Estimates, from a fitted model

Columns: ML-estimated atomic volume Ω [Å³]; ML-estimated Vickers hardness [GPa]
Eu₂Te₂MoO₁₀ = 14.20 4.9
LaCo₃Se₄ = 19.49 3.4
K3Nd2Eu3C6O21 = 13.01 5.2
Li₂ZnP₂O₇ = 11.22 4.9
Na₄Co₂P₃O₁₂ = 11.64 4.8
Co₄IrBrO₆ = 12.06 6.5
Cr₃InN = 12.43 9
Ca₂SrV₂(H₂O₅)₂ = 11.54 4.3
SmFePbO₄ = 13.85 4.7
TaFe5CoP13 = 13.12 13
RbScSe₂ (R-3m) = 27.2 1.9
Fe₂P₄Ca₃O₁₆ = 11.97 6.9
CsZnB₃H₁₂ = 12.46 1.3
Dy₂C₂Se₂O₁₃ = 13.02 3.7
SrO₃BrF = 15.86 1.8
Ho₃FeO = 20.0 4.8